At the ML-DFT (r2SCAN) level, Li<sub>2</sub>BiPuO<sub>6</sub> in R-3 shows an E(next same-spin CB) − E(lowest CB) of 0.1 eV.
According to ML-r²SCAN+rVV10, BiInV2S6 in P21/m has an E(next same-spin CB) − E(lowest CB) of 0.0 eV.
At the ML-r²SCAN+U level, Ga3MoO6 in Cm shows an E(next same-spin CB) − E(lowest CB) of 1.5 eV.
According to ML-r²SCAN+U, CaFeO(NO<sub>4</sub>) in P2<sub>1</sub>2<sub>1</sub>2<sub>1</sub> has an E(next same-spin CB) − E(lowest CB) of 0.0 eV.